Re in the Cu matrix (T = 400 K) | ML-r2SCAN | free energy of grain boundary segregation: -0.27 eV
As in the Pt matrix (T = 450 K) | ML-r2SCAN | free energy of grain boundary segregation: -0.76 eV
Hf in the Ag matrix (T = 800 K) | ML-r2SCAN | free energy of grain boundary segregation: -0.08 eV
Bi in the Rh matrix (T = 850 K) | ML-r2SCAN | free energy of grain boundary segregation: -0.91 eV
Sc in the Pt matrix (T = 550 K) | ML-r2SCAN | free energy of grain boundary segregation: -0.17 eV
Mn in the Au matrix (T = 550 K) | ML-r2SCAN | free energy of grain boundary segregation: -0.05 eV
Se in the Ag matrix (T = 550 K) | ML-r2SCAN | free energy of grain boundary segregation: -0.33 eV
In in the Mo matrix (T = 600 K) | ML-r2SCAN | free energy of grain boundary segregation: -0.93 eV
Ga in the Al matrix (T = 550 K) | ML-r2SCAN | free energy of grain boundary segregation: -0.23 eV
Bi in Ru at 600 K | ML-r2SCAN | free energy of grain boundary segregation: -1.05 eV
Bi in the Rh matrix (T = 550 K) | ML-r2SCAN | free energy of grain boundary segregation: -0.94 eV
B in the W matrix (T = 850 K) | ML-r2SCAN | free energy of grain boundary segregation: -3.39 eV